Learned estimates of DFT results for known or invented materials (not first-principles results)

Q: What does ML-r2SCAN+rVV10 with HSE06 band edges give for Im-3m Na(100) on Pnma SnSe(100) (remark: this method failed a lab check)?
A: The Schottky barrier height for electrons is -0.14 eV.

Q: What does ML-r2SCAN+rVV10 with HSE06 band edges give for the ScPd3(100)/cubic ZnS(100) interface, lattice match 2 (remark: this method failed a lab check)?
A: The Schottky barrier height for electrons is 1.67 eV.

Q: What does ML-r2SCAN+rVV10 with HSE06 band edges give for the Ta6S(001)/LiNbO3(11-20) interface (remark: this method failed a lab check)?
A: The Schottky barrier height for electrons is 0.66 eV.

Q: What does ML-r2SCAN+rVV10 with HSE06 band edges give for the FePt(001)/SrTe(100) interface (remark: this method failed a lab check)?
A: The Schottky barrier height for electrons is 0.66 eV.

Q: What does ML-r2SCAN+rVV10 with HSE06 band edges give for the PtSe2(0001)/tetragonal ZrO2(101) interface (remark: this method failed a lab check)?
A: The Schottky barrier height for electrons is 2.61 eV.

Task: estimate the ML-r2SCAN+rVV10 with HSE06 band edges result for the Sc5Si3(10-10)/Sc4C3(110) interface (remark: this method failed a lab check).
Answer: Schottky barrier height for electrons 0.65 eV

Task: estimate the ML-r2SCAN+rVV10 with HSE06 band edges result for I4/mmm In(101) on Pna21 ZnCl2(110) (remark: this method failed a lab check).
Answer: Schottky barrier height for electrons 1.99 eV

Q: What does ML-r2SCAN+rVV10 with HSE06 band edges give for Fm-3m Ag(110) on P21/c La2Si2O7(011) (remark: this method failed a lab check)?
A: The Schottky barrier height for electrons is 3.85 eV.

Q: What does ML-r2SCAN+rVV10 with HSE06 band edges give for the Co2MnGa(110)/AgLaOS(001) interface (remark: this method failed a lab check)?
A: The Schottky barrier height for electrons is 1.39 eV.

Q: What does ML-r2SCAN+rVV10 with HSE06 band edges give for Fm-3m NbN(100) on C2/c Y2SiO5(10-1) (remark: this method failed a lab check)?
A: The Schottky barrier height for electrons is 1.72 eV.

Q: What does ML-r2SCAN+rVV10 with HSE06 band edges give for the Au(111)/CaGa2As2(10-14) interface, lattice match 2 (remark: this method failed a lab check)?
A: The Schottky barrier height for electrons is 0.84 eV.

Q: What does ML-r2SCAN+rVV10 with HSE06 band edges give for the Zr2Si(211)/CaZn2As2(0001) interface (remark: this method failed a lab check)?
A: The Schottky barrier height for electrons is 0.71 eV.

Task: estimate the ML-r2SCAN+rVV10 with HSE06 band edges result for the Hf2Ge(101)/BaWO4(112) interface, lattice match 2 (remark: this method failed a lab check).
Answer: Schottky barrier height for electrons 1.15 eV

Task: estimate the ML-r2SCAN+rVV10 with HSE06 band edges result for the Ta(110)/ScTaO4(110) interface (remark: this method failed a lab check).
Answer: Schottky barrier height for electrons 1.29 eV

Task: estimate the ML-r2SCAN+rVV10 with HSE06 band edges result for the Pd(111)/Ag3AsS4(010) interface (remark: this method failed a lab check).
Answer: Schottky barrier height for electrons 0.62 eV

Q: What does ML-r2SCAN+rVV10 with HSE06 band edges give for the Bi(0001)/CaPdF6(01-12) interface (remark: this method failed a lab check)?
A: The Schottky barrier height for electrons is 0.72 eV.

Q: What does ML-r2SCAN+rVV10 with HSE06 band edges give for the Ac(111)/MgO(100) interface (remark: this method failed a lab check)?
A: The Schottky barrier height for electrons is 2.04 eV.

Task: estimate the ML-r2SCAN+rVV10 with HSE06 band edges result for P63/mmc Zr3Al3C5(0001) on P4/nmm WO3(001) (remark: this method failed a lab check).
Answer: Schottky barrier height for electrons -0.87 eV

Q: What does ML-r2SCAN+rVV10 with HSE06 band edges give for the NdSe(100)/Cu2O(111) interface (remark: this method failed a lab check; 4f levels left out)?
A: The Schottky barrier height for electrons is 0.46 eV.

Q: What does ML-r2SCAN+rVV10 with HSE06 band edges give for the NiS(11-20)/AgGaS2(101) interface (remark: this method failed a lab check)?
A: The Schottky barrier height for electrons is 1.36 eV.

Task: estimate the ML-r2SCAN+rVV10 with HSE06 band edges result for the PrPt2(100)/ZnGa2O4(100) interface (remark: this method failed a lab check; 4f levels left out).
Answer: Schottky barrier height for electrons 0.55 eV

Task: estimate the ML-r2SCAN+rVV10 with HSE06 band edges result for Pm-3m TmTl(100) on I-42d CaGeN2(001), fit 2 (remark: this method failed a lab check; 4f levels left out).
Answer: Schottky barrier height for electrons 1.69 eV

Q: What does ML-r2SCAN+rVV10 with HSE06 band edges give for Fm-3m Ag(111) on P-3m1 Mg3Sb2(10-11) (remark: this method failed a lab check)?
A: The Schottky barrier height for electrons is 0.12 eV.

Task: estimate the ML-r2SCAN+rVV10 with HSE06 band edges result for the TiAl3(101)/Si2CN4(100) interface (remark: this method failed a lab check).
Answer: Schottky barrier height for electrons 2.71 eV

Task: estimate the ML-r2SCAN+rVV10 with HSE06 band edges result for the RuO2(100)/Li2Te(110) interface, lattice match 2 (remark: this method failed a lab check).
Answer: Schottky barrier height for electrons 2.30 eV

Q: What does ML-r2SCAN+rVV10 with HSE06 band edges give for P21/m ZrTe3(001) on Fm-3m CaO(100) (remark: this method failed a lab check)?
A: The Schottky barrier height for electrons is 4.47 eV.

Task: estimate the ML-r2SCAN+rVV10 with HSE06 band edges result for I4/mcm Cr5B3(112) on P63mc ZnS(10-10) [4H polytype] (remark: this method failed a lab check).
Answer: Schottky barrier height for electrons 1.25 eV

Task: estimate the ML-r2SCAN+rVV10 with HSE06 band edges result for the AuSn(10-10)/Ba2PbO4(001) interface (remark: this method failed a lab check).
Answer: Schottky barrier height for electrons -0.10 eV

Task: estimate the ML-r2SCAN+rVV10 with HSE06 band edges result for Im-3m Ta(110) on I4/mmm Ba4As2O(001) (remark: this method failed a lab check).
Answer: Schottky barrier height for electrons -0.21 eV

Q: What does ML-r2SCAN+rVV10 with HSE06 band edges give for the CoPt(001)/cubic CdS(110) interface (remark: this method failed a lab check)?
A: The Schottky barrier height for electrons is 0.02 eV.

Q: What does ML-r2SCAN+rVV10 with HSE06 band edges give for the Co2MnSn(100)/Sr4As2O(001) interface (remark: this method failed a lab check)?
A: The Schottky barrier height for electrons is 0.28 eV.

Task: estimate the ML-r2SCAN+rVV10 with HSE06 band edges result for the WN(10-10)/GaSe(0001) [P63/mmc] interface (remark: this method failed a lab check).
Answer: Schottky barrier height for electrons 1.34 eV